Rough figures, taken from calculations and perturbed at random

approximate HSE gives the Fᵢ-Ca_Hf associate in monoclinic HfO₂ in P2₁/c (remark: Ca_Hf–F_i(-1) can rearrange into a lower defect; the host may rearrange around Ca_Hf–F_i(-1); Ca_Hf–F_i can rearrange into a lower defect; the host may rearrange around Ca_Hf(0); F_i(+1) can rearrange into a lower defect; F_i can rearrange into a lower defect) a binding energy Eb (> 0 is attractive) for Fermi level at the host's own trapped hole's level of 0.04 eV. approximate HSE gives the P_C-Be_Si associate in 4H-SiC in P6₃mc a binding energy Eb (> 0 is attractive) for Be_Si⁰ + P_C⁺ -> (Be_Si-P_C)⁺ of 0.65 eV.